Compound	Functional	Remark	Estimated Tauc bandgap E$_g$ [eV]
amorphous B$_{0.5}$Hf$_{0.31}$P$_{0.19}$O$_{1.85}$	ML-r2SCAN with HSE06's shift	a learned potential made the glass; this method failed a lab check	6.38
amorphous La$_{0.79}$Si$_{0.12}$Al$_{0.09}$O$_x$	ML-r2SCAN with HSE06's shift	a learned potential made the glass; this method failed a lab check	5.26
amorphous Zn$_{0.52}$W$_{0.21}$Si$_{0.19}$Mg$_{0.08}$O$_{1.61}$	ML-r2SCAN with HSE06's shift	a learned potential made the glass; this method failed a lab check	4.23
amorphous indium zinc oxynitride (In$_{0.52}$Zn$_{0.48}$O$_{1.029}$N$_{0.154}$)	ML-r2SCAN with HSE06's shift	a learned potential made the glass; this method failed a lab check	1.82
amorphous hafnium lutetium lanthanum silicon oxynitride (Hf$_{0.33}$Lu$_{0.28}$La$_{0.21}$Si$_{0.18}$O$_{0.878}$N$_{0.585}$)	ML-r2SCAN with HSE06's shift	a learned potential made the glass; this method failed a lab check	3.64
amorphous Nb$_{0.46}$La$_{0.34}$Ge$_{0.2}$O$_{2.06}$	ML-r2SCAN with HSE06's shift	a learned potential made the glass; this method failed a lab check	4.57
amorphous Al$_{0.35}$Y$_{0.34}$Hf$_{0.31}$O$_{1.65}$	ML-r2SCAN with HSE06's shift	a learned potential made the glass; this method failed a lab check	5.71
amorphous silicon lanthanum boron oxynitride (Si$_{0.5}$La$_{0.3}$B$_{0.2}$O$_{1.006}$N$_{0.496}$)	ML-r2SCAN with HSE06's shift	a learned potential made the glass; this method failed a lab check	4.75
amorphous S$_{0.65}$Se$_{0.35}$	ML-r2SCAN with HSE06's shift	a learned potential made the glass; this method failed a lab check	2.03
amorphous Si$_{0.83}$Ge$_{0.09}$Nb$_{0.08}$O$_x$	ML-r2SCAN with HSE06's shift	a learned potential made the glass; this method failed a lab check	5.37
Pb₃₈Bi₃₂As₁₆Sb₁₄ amorphous alloy	ML-r2SCAN with HSE06's shift	a learned potential made the glass; this method failed a lab check	0.72
amorphous S$_{0.41}$Te$_{0.32}$Mg$_{0.27}$	ML-r2SCAN with HSE06's shift	a learned potential made the glass; this method failed a lab check	1.32
amorphous Se$_{0.41}$Te$_{0.34}$Sb$_{0.13}$S$_{0.12}$	ML-r2SCAN with HSE06's shift	a learned potential made the glass; this method failed a lab check	0.80
amorphous Hf$_{0.77}$Sr$_{0.23}$O$_x$	ML-r2SCAN with HSE06's shift	a learned potential made the glass; this method failed a lab check	5.54
amorphous boron silicon oxynitride (B$_{0.91}$Si$_{0.09}$O$_{0.741}$N$_{0.536}$)	ML-r2SCAN with HSE06's shift	a learned potential made the glass; this method failed a lab check	5.20
amorphous Ta$_{0.72}$Zr$_{0.2}$Ge$_{0.08}$O$_{2.36}$	ML-r2SCAN with HSE06's shift	a learned potential made the glass; this method failed a lab check	4.75